To the reader: each result here is what a machine-learned model estimates the named functional would give, not a calculation or measurement. Some random noise has been added.

Question: For the Fe(110)/B-ended aluminium diboride-type TiB2(0001) boundary decorated with a sheet density of 4.7e14 C atoms per cm² (remark: not checked against measurements), what is the work of separation (relaxed, with the impurity staying on whichever surface gives the lower energy) in ML-predicted r2SCAN? Answer: 4.2 J/m2.
With the ML-predicted r2SCAN functional, the segregation energy per dopant atom for PtSn on Si(111) with the Mo interstitial at the interface (remark: an idealized interface) works out to -1.17 eV.
The value we adopt for the ML-predicted r2SCAN impurity-modified work of separation of Sb(0001) on Hf-ended HfB2(0001) (aluminium diboride structure) with Cr at a coverage of 3/4 ML trapped beneath the film (remark: not checked against measurements) is about 2.7 J/m².
For the first-neighbour pair formed by the W-on-Si substitution and the Be-on-Si substitution in silicon, the ML-predicted HSE06 complex binding energy (sum of the two neutral formation energies minus that of the neutral pair) is 0.5 eV.
The entry for interstitial F placed at the Pb-on-Si(110) interface (remark: an idealized interface) records the ML-predicted r2SCAN dopant segregation energy as about -2.5 eV.
Going by ML-predicted r2SCAN, the interfacial work of separation (both surfaces relaxed, impurity retained by the one that binds it more strongly) for Fe(110) in contact with α-MoB-type MoB(112) across an interface containing Cl impurities at 5.2e14 cm⁻² (remark: not checked against measurements) should be 0.6 J/m².
Method: ML-predicted r2SCAN; property: energy of segregation (dopant at the optimal interface site minus dopant in the semiconductor); structure: the W/Ge(001) interface with interstitial Mo (remark: an idealized interface); value: about -2.61 eV.
The ML-predicted HSE06 value of the pair binding energy (energy of the isolated neutral defects minus that of the neutral pair) for the Nb_i defect next to Ca substituting for Si in SiO2 (P3221) is about 10.48 eV.
When Ge on a host lattice site at the Cr/Si(111) interface (remark: an idealized interface) is treated with ML-predicted r2SCAN, the interface segregation energy is about 0.07 eV.
With the ML-predicted HSE06 functional, the defect-pair binding energy (all species neutral, positive for attraction) for the Ag_i defect captured by a vacant Sr site in SrTiO3 works out to about 5.69 eV.
System: the nearest-neighbour pair of the In_Ge substitutional defect and the Na interstitial in Ge (Fd-3m); functional: ML-predicted HSE06; defect binding energy (pair and separate parts all uncharged, positive means bound): about 1.1 eV.
The entry for a single W interstitial where amorphous La0.8Si0.2O1.6 meets Si(001) (remark: an idealized interface; a learned potential made the glass) records the ML-predicted r2SCAN dopant segregation energy (best interface site relative to the semiconductor interior, negative if the interface is preferred) as about -0.6 eV.
The segregation energy that ML-predicted r2SCAN assigns to Ti2Pd3 on Si(001) with substitutional As on the Si site at the interface (remark: an idealized interface) is -0.5 eV.
